These calculated values have been blurred a little, so none is exact

formula; space group; case; method; remark; result
β-Ga2O3; -; substitutional iron on the gallium sublattice paired with substitutional nitrogen on the oxygen sublattice; approximate HSE06; "Fe_Ga–N_O(+2) has rearranged away from the named sites; the host may rearrange around Fe_Ga–N_O(+2)"; pair binding energy (Fe_Ga(0) + N_O(+2) → Fe_Ga–N_O(+2)) -0.2 eV
diamond-cubic Ge; Fd-3m; F_i interstitial beside a vacancy on the Ge site; approximate HSE06; -; binding energy of the pair in charge state +1 1.2 eV
rutile SnO2; -; H interstitial next to one In atom in place of a host Sn atom; approximate HSE06; -; binding energy (positive if they attract) (between neutral defects) 3.13 eV
wurtzite GaN; P63mc; P at a site normally held by N adjacent to Li occupying one Ga site; approximate HSE06; "Li_Ga–P_N(+2) can rearrange into a lower defect; Li_Ga–P_N can rearrange into a lower defect"; energy lowering upon pairing, Li_Ga(+1) + P_N(+1) → Li_Ga–P_N(+2) 3.66 eV
monoclinic HfO2; P21/c; Li_i defect with substitutional Si on the Hf site as its nearest neighbour; approximate HSE06; -; binding energy (positive if they attract) (Si_Hf(0) + Li_i(+1) → Si_Hf–Li_i(+1)) 1.58 eV
2H-WS2; -; single N atom replacing S with a single Mo atom replacing W as its nearest neighbour; approximate HSE06; -; binding energy at E_F = the valence band's top -0.22 eV
wurtzite ZnO; -; nearest-neighbour pair of a vacant Zn site and Sn occupying one Zn site; approximate HSE06; -; binding energy of the pair in charge state 0 2.34 eV
wurtzite BeO; -; one B atom in place of a host Be atom with substitutional B on the Be site as its nearest neighbour; approximate HSE06; -; binding energy of the complex formed via B_Be(-1) + B_Be(0) → B_Be–B_Be(-1) 2.29 eV
zinc-blende GaAs; -; B_Ga-V_As complex; approximate HSE06; "B_Ga–v_As can rearrange into a lower defect; v_As can rearrange into a lower defect"; binding energy for all-neutral constituents -0.11 eV
HfZrO4; Pc; empty O lattice site paired with substitutional W on the Hf site at nearest-neighbour distance, an ordered alloy; approximate HSE06; "some electrons of W_Hf–v_O(-4) may be the host's own; some electrons of W_Hf(-3) may be the host's own"; reaction energy gain for W_Hf(-3) + v_O(-1) → W_Hf–v_O(-4) 1.08 eV
zircon-type ZrSiO4; -; one F atom in place of a host O atom in the first coordination shell of the V_O defect; approximate HSE06; the host may rearrange around F_O(-1); binding energy of the complex formed via F_O(-1) + v_O(0) → F_O–v_O(-1) 0.27 eV
4H-SiC; -; complex of one O atom in place of a host C atom and the H_i defect at nearest-neighbour separation; approximate HSE06; -; binding energy (positive if they attract) (O_C(0) + H_i(-1) → O_C–H_i(-1)) 0.39 eV
argutite (GeO2); -; nearest-neighbour configuration of a single Al atom replacing Ge and the V_O defect; approximate HSE06; -; fixed-charge binding energy for Al_Ge(-1) + v_O(0) → Al_Ge–v_O(-1) 0.07 eV
β-Si3N4; -; B on Si's site next to Hf on Si's site; approximate HSE06; "some electrons of B_Si–Hf_Si(-3) may be the host's own; some electrons of Hf_Si(-2) may be the host's own"; pair binding energy (B_Si(-1) + Hf_Si(-2) → B_Si–Hf_Si(-3)) -0.21 eV
CaF2; Fm-3m; complex of La at a Ca site and an extra, interstitial F atom; approximate HSE06; -; binding energy (positive if they attract) (between neutral defects) 7.8 eV
anatase TiO2; I41/amd; Nb on Ti's site next to a vacancy of Ti; approximate HSE06; the host may rearrange around v_Ti(0); Fermi-level-dependent binding energy at mid-gap 0.55 eV
cubic Sc2O3; Ia-3; F_O-F_O pair; approximate HSE06; -; complex binding energy with E_F at the host's own trapped hole's level 0.04 eV
sapphire (Al2O3); -; Ti-on-Al substitution and Zr on the Al sublattice on neighbouring sites; approximate HSE06; -; defect-pair binding energy for Ti_Al(-1) + Zr_Al(-1) → Ti_Al–Zr_Al(-2) 0.78 eV
InGaZnO4; P2/m; single O vacancy paired with the Sn-on-Ga substitution at nearest-neighbour distance, an ordered alloy; approximate HSE06; -; binding energy (positive if they attract) (Sn_Ga(+1) + v_O(0) → Sn_Ga–v_O(+1)) 1 eV
wurtzite AlN; -; nearest-neighbour configuration of one H atom in an interstitial position and the C-on-N substitution; approximate HSE06; -; complex binding energy for total charge -2 -0.43 eV
alpha-quartz SiO2; P3221; Ga replacing a Si atom next to a Ga_Si substitution; approximate HSE06; -; pair binding energy at total charge 0 0.97 eV
monoclinic ZrO2; P21/c; substitutional Ge on the Zr sublattice beside Ca on the Zr site; approximate HSE06; "the host may rearrange around Ca_Zr–Ge_Zr(0); the host may rearrange around Ca_Zr(0)"; complex binding energy with E_F at the host's own trapped hole's level 0.35 eV
zinc-blende AlAs; -; H atom at an interstitial site beside Si substituting for Al; approximate HSE06; -; binding energy of the 0 complex 0.41 eV
bixbyite In2O3; -; nearest-neighbour pair of an interstitial F atom and Zr occupying one In site; approximate HSE06; F_i can rearrange into a lower defect; binding energy at E_F = mid-gap 0.91 eV
hexagonal La2O3; -; O vacancy beside Y at a La site; approximate HSE06; -; binding energy (positive if they attract) (between neutral defects) -0.01 eV
diamond cubic Si; Fd-3m; 1NN complex of substitutional B on the Si site with interstitial C; approximate HSE06; -; binding energy, neutral complex from neutral partners 2.68 eV
cubic diamond (C); -; S substituting for C with one Si atom in place of a host C atom as its nearest neighbour; approximate HSE06; -; neutral binding energy -0.42 eV
zinc-blende InP; F-43m; Sn_In-H_i complex; approximate HSE06; -; E_B (neutral) 1.46 eV
zircon-type HfSiO4; -; N_O substitution paired with a Ti atom occupying a Hf site; approximate HSE06; -; defect-pair binding energy for N_O(-1) + Ti_Hf(-1) → N_O–Ti_Hf(-2) -0.65 eV
In0.5Ga0.5As, with In and Ga in alternate (001) planes (the real alloy is mostly random); -; V_As-V_Ga complex; approximate HSE06; v_Ga can rearrange into a lower defect; E_B (neutral) 2.4 eV
molybdenite (MoS2); P63/mmc; one Cl atom in place of a host S atom as a nearest neighbour of Se substituting for S; approximate HSE06; Cl_S–Se_S(0) has its parts in two layers; binding energy (positive if they attract) (between neutral defects) -0.2 eV
bulk 2H-WSe2; -; molybdenum in place of one tungsten atom paired with a H_i interstitial; approximate HSE06; -; complex binding energy, Mo_W(0) + H_i(0) → Mo_W–H_i(0) 0.4 eV